PbY2Te4 (Pnma, orthorhombic); ML-r2SCAN and r2SCAN+rVV10; electronic part of the relative permittivity (εel) 10.2
BiSbCl6 (P1, triclinic); ML-HSE; electronic part of the relative permittivity (εel) 3.85
SrZr2O5 (Cmcm, orthorhombic); ML-r²SCAN; electronic part of the relative permittivity at the r²SCAN level 3.80
CaLa2O4 (Fd-3m); ML-PBE0; electronic part of the relative permittivity (εel) 3.40
Ba2BiVO6 (C2/m); ML-HSE; electronic part of the relative permittivity (εel) 4.62
SrGa2Te4 (I422, tetragonal); ML-r2SCAN and r2SCAN+rVV10; electronic part of the relative permittivity (εel) 8.3
Ba2RaO3 (Fddd, orthorhombic); ML-r²SCAN; electronic part of the relative permittivity (εel) 3.98
Zn2Ag3Ge2AsSe8 (P2, monoclinic); ML-HSE; electronic part of the relative permittivity (εel) 8.3
MgW3N6 (R3m, rhombohedral); ML-HSE; electronic part of the relative permittivity (εel) 12.2
ZrGeTe4 (Cmc21, orthorhombic); ML-r2SCAN and r2SCAN+rVV10; electronic part of the relative permittivity (εel) 13.6
Pb5Ga3F19 (P42/n, tetragonal); ML-r²SCAN; electronic part of the relative permittivity (εel) 2.92
Ta2Mo2O11 (R-3m, rhombohedral); ML-HSE; electronic part of the relative permittivity (εel) 3.90